# Properties predicted by machine learning for real and hypothetical materials

ML-r2SCAN run on Al3GaO6 (aluminum gallium oxide) (space group Cmc21, orthorhombic), pair of Ga_Al and Al_Ga antisite defects, charge: 0 finished: energy to exchange two nearby atoms = -0.03 eV
ML-r2SCAN run on HfZrTiN4 (space group P21), Hf and Ti on each other's sites, charge: 0 finished: energy to exchange two nearby atoms = -0.27 eV
ML-r2SCAN+rVV10 run on RhPS4 (space group P-1, triclinic), pair of P_Rh and Rh_P antisite defects, charge: 0 finished: energy to exchange two nearby atoms = 2.72 eV
ML-r2SCAN run on yttrium monosulphide (space group Fm-3m, cubic), pair of S_Y and Y_S antisite defects, charge: 0 finished: energy to exchange two nearby atoms = 10.07 eV
ML-r2SCAN run on SrSc2Se2O6 (space group C2/m, monoclinic), pair of O_Se and Se_O antisite defects, charge: 0 finished: energy to exchange two nearby atoms = 4.05 eV
ML-r2SCAN run on CsAsO2F2 (space group Pnma, orthorhombic), pair of F_O and O_F antisite defects, charge: 0 finished: energy to exchange two nearby atoms = 0.48 eV
ML-r2SCAN run on La3Pt6Sb5 (lanthanum platinum antimonide) (space group Pmmn, orthorhombic), pair of Pt_Sb and Sb_Pt antisite defects, charge: 0 finished: energy to exchange two nearby atoms = 1.93 eV
ML-r2SCAN run on Ti4C3 (titanium carbide) (space group I4/m, tetragonal), pair of C_Ti and Ti_C antisite defects, charge: 0 finished: energy to exchange two nearby atoms = 11.84 eV